Values estimated by a neural network for real and hypothetical materials (not simulated directly)

Zn3Pt2La3 in C2/m, no. 12
functional: ML-r2SCAN meta-GGA
reflectance (633 nm): 59.7 %

ScCa3Te4 in Cmmm, no. 65
functional: ML-r²SCAN+rVV10
Debye temperature: 269 K

TlRb2Br3 in Pnma, no. 62
functional: ML-r²SCAN+rVV10
highest longitudinal phonon frequency at gamma: 140 cm-1

Sn2Ni2In3Hf2Dy6 in R-3m, no. 166
functional: ML-r2SCAN meta-GGA
absorption of a small sphere in water (400 to 700 nm): 15.8 μm²/μm³

Co8Cr2ThHf in Pm, no. 6
functional: ML-r2SCAN meta-GGA
transverse sound speed: 2.33 km/s

NbGaTc3Ge8Mo3 in P2/m, no. 10
functional: ML-r2SCAN meta-GGA
density: 8.98 g/cm³

TaZr5C6 in C2/m, no. 12
functional: ML-r2SCAN meta-GGA
reflectance (650 nm): 41.3 %

WRu6CuAl2Mg2 in P-6m2, no. 187
functional: ML-r2SCAN meta-GGA
predicted band gap with spin-orbit coupling: 0.00 eV

AlGa3Sr in I4mm, no. 107
functional: ML-r2SCAN meta-GGA
interband ε2 (3 eV): 21.6

Pt2Cu2InY in Cmcm, no. 63
functional: ML-r2SCAN meta-GGA
elastic constant (C66): 44.4 GPa

Ba3Ho2Ga2I2O8 in P21/c
functional: ML-r²SCAN shifted to the HSE06 gap
onset of direct absorption at 1 per μm: 4.73 eV

Co2La2TeSO12 in I4_1/a, no. 88
functional: ML-r²SCAN+U
electron mass (along c): 10.6 m_e

Fe3CoLa4Si4 in P-4m2, no. 115
functional: ML-r2SCAN meta-GGA
density: 5.99 g/cm³

ordered Ba0.5Ca0.5O in Cmcm, no. 63
functional: ML-r2SCAN meta-GGA
hole mass (along c): 1.32 m_e

U4Ir7Be6 in Im-3m
functional: ML-r2SCAN meta-GGA
interband ε2 (1.25 eV): 35.4

Ga3Pd4Ca2Ge in P-4m2, no. 115
functional: ML-r2SCAN meta-GGA
reflectance (650 nm): 75.2 %